Q: What does ML-r2SCAN meta-GGA give for TaAg2Cu (Fm-3m)?
A: The Young's modulus is 98 GPa.